crystal	method	remark	result
silica(110) [I-42d]/gadolinium niobate (010) stack	ML-r2SCAN+rVV10 with HSE06 band edges	4f levels left out	barrier height for holes going from SiO2 to GdNbO4 -0.71 eV
I41/amd BaCu2O2(100) on P42/mnm SnO2(101)	ML-r2SCAN+rVV10 with HSE06 band edges	-	barrier height for holes going from BaCu2O2 to SnO2 2.09 eV
P63/mmc BN(0001) on Cc Ga2S3(010)	ML-r2SCAN+rVV10 with HSE06 band edges	-	barrier height for holes going from BN to Ga2S3 -0.30 eV
InGaN2(100) [wurtzite (11-20)]/barium stannate (100) stack	ML-r2SCAN+rVV10 with HSE06 band edges	-	barrier height for holes going from InGaN2 to BaSnO3 1.68 eV
monoclinic HZO(001) [ferroelectric hafnia (100)]/boron(10-11) stack, lattice match 2	ML-r2SCAN+rVV10 with HSE06 band edges	-	barrier height for holes going from HfZrO4 to B -4.10 eV
barium fluoride (111)/cubic gallium nitride (111)A stack	ML-r2SCAN+rVV10 with HSE06 band edges	-	barrier height for holes going from BaF2 to GaN -4.11 eV
BaCu2Se2(001)/Ba2NF(10-14) stack	ML-r2SCAN+rVV10 with HSE06 band edges	-	barrier height for holes going from BaCu2Se2 to Ba2NF 0.02 eV
Fm-3m PbS(100) on F-43m AlSb(110)	ML-r2SCAN+rVV10 with HSE06 band edges	-	barrier height for holes going from PbS to AlSb -0.41 eV
cesium bromide (100)/magnesium fluoride (110) stack	ML-r2SCAN+rVV10 with HSE06 band edges	-	barrier height for holes going from CsBr to MgF2 3.82 eV
ruthenium diantimonide (110)/BaAu2P4(001) stack	ML-r2SCAN+rVV10 with HSE06 band edges	-	barrier height for holes going from RuSb2 to BaAu2P4 -0.22 eV
SiGe(110)/indium oxyfluoride (100) stack	ML-r2SCAN+rVV10 with HSE06 band edges	-	barrier height for holes going from SiGe to InOF 3.41 eV
SrCu2O2(100)/iron diselenide (001) stack	ML-r2SCAN+rVV10 with HSE06 band edges	-	barrier height for holes going from SrCu2O2 to FeSe2 -0.42 eV
LiC(101)/digallium pentatelluride (100) stack, lattice match 2	ML-r2SCAN+rVV10 with HSE06 band edges	-	barrier height for holes going from LiC to Ga2Te5 -0.62 eV
AgLaOS(001)/AgScSe2(10-10) stack	ML-r2SCAN+rVV10 with HSE06 band edges	-	barrier height for holes going from AgLaOS to AgScSe2 0.01 eV
AgYTe2(100)/zinc antimonate (100) stack	ML-r2SCAN+rVV10 with HSE06 band edges	-	barrier height for holes going from AgYTe2 to ZnSb2O6 3.22 eV
magnesium germanium arsenide (001)/Al5C3N(0001) stack	ML-r2SCAN+rVV10 with HSE06 band edges	-	barrier height for holes going from MgGeAs2 to Al5C3N 0.65 eV